Eu2H3Cl in P-3m1 | ML-DD-r2SCANH with spin-orbit coupling | estimated energy band gap: 1.6 eV
K2Na9Ce3Y7Sb3O28 in P23 | ML-DFT-HSE06 | estimated energy band gap: 2.5 eV
C12H24N2O6S2V in P1 | ML-DFT-HSE06 | estimated energy band gap: 3.9 eV
TlCr5Te8 in C2/m | ML-DFT-HSE06 | estimated energy band gap: 0.0 eV
Ru6H10O5 in P2_1 | ML-DFT-HSE06 | estimated energy band gap: 0.4 eV
Sn2Sb2O4Se in P-3m1 | ML-HSE06+D3 | estimated energy band gap: 0.6 eV
Cu3SiO4 in Cmme | ML-DD-r2SCANH with spin-orbit coupling | estimated energy band gap: 2.5 eV
Al3FeCu8Si in Pbcm | ML-DFT-HSE06 | estimated energy band gap: 0.0 eV